Surrogate-model predictions

monoclinic HfO2, one Na atom in place of a host Hf atom in the first coordination shell of the V_Hf defect | estimated HSE06 (remark: shallow levels aren't counted) | ε(-5/-7) referenced to the valence band edge: 2.91 eV
monoclinic ZrO2 (space group P21/c), single B atom replacing Zr and an interstitial Cl atom on neighbouring sites | surrogate HSE06 (remark: shallow levels aren't counted) | E(0/-1) − E_VBM: 2.6 eV
α-Al2O3, Mo on Al's site next to Y on Al's site | surrogate HSE06 | binding energy (positive if they attract) (Mo_Al(-2) + Y_Al(0) → Mo_Al–Y_Al(-2)): 0.59 eV
2H-WSe2, Be occupying one W site with a single Be atom replacing W as its nearest neighbour | ML-HSE06 | reaction energy gain for Be_W(-2) + Be_W(-1) → Be_W–Be_W(-3): 0.09 eV
α-quartz SiO2, phosphorus on the silicon site paired with strontium in place of one silicon atom | surrogate HSE06 (remark: shallow levels aren't counted) | transition level above valence band (-1/-3): 7.35 eV
β-Ga2O3 (space group C2/m), Cl on O's site next to interstitial Be | ML-estimated HSE06 | complex binding energy for total charge +3: -0.77 eV
diamond cubic Si (space group Fd-3m), Au on the Si site paired with a Zn_Si substitution | ML-estimated HSE06 | binding energy of the complex formed via Au_Si(+1) + Zn_Si(0) → Au_Si–Zn_Si(+1): 1.63 eV
HfZrO4 (space group Pc), nearest-neighbor pair of a V_Zr vacancy and a zinc atom occupying a zirconium site, an ordered alloy | estimated HSE06 (remark: shallow levels aren't counted) | -4/-6 level relative to the VBM: 2.37 eV
α-quartz GeO2 (space group P3121), Hf on Ge's site next to interstitial vanadium (V, which isn't a vacancy) | surrogate DFT-HSE06 | binding energy for Hf_{Ge} (q = 0) + vanadiumᵢ (q = +1) -> (Hf_{Ge}-vanadiumᵢ) (q = +1) (positive if bound): 0.35 eV
zinc-blende CdTe, interstitial Fe and Br on the Te sublattice side by side | estimated HSE06 | neutral-state association energy: 0.2 eV
HfSiO4 (space group I41/amd), Zr-on-Si substitution immediately neighbouring the As-on-O substitution | estimated HSE06 | equilibrium binding energy at the valence band's top: 1.21 eV
zinc-blende GaAs (space group F-43m), As_Ga-Mo_Ga complex | ML-estimated HSE06 | fixed-charge binding energy for As_Ga(+2) + Mo_Ga(+1) → As_Ga–Mo_Ga(+3): -0.4 eV
cubic CaF2, Li on the Ca sublattice paired with a single Co interstitial at nearest-neighbour distance | ML-predicted HSE06 | binding energy of the -2 complex: 0 eV
beta-Si3N4 (space group P63/m), C on Si's site next to Zr on Si's site | ML-estimated HSE06 | pair binding energy for a Fermi level at the conduction band's bottom: 0.48 eV
Cu2O (space group Pn-3m), Sb interstitial in charge state +3, cuprite | ML-predicted r2SCAN | energy barrier for diffusion (excluding formation): 0.84 eV
wurtzite AlN, V_N defect paired with an extra Li atom between lattice sites at nearest-neighbour distance | surrogate HSE06 (remark: shallow levels aren't counted) | energy of the 0/-1 transition above the valence band top: 4.67 eV